Machine-learning estimates for possibly hypothetical materials (not simulated directly):

We ran ML-HSE06 with spin–orbit coupling on the interface of ZnTe0.75Se0.25 with Al0.8125In0.1875As (substrate: InP(110)) (remark: this method failed a lab check) and found that its hole barrier from ZnSe0.25Te0.75 into In0.1875Al0.8125As is 0.17 eV.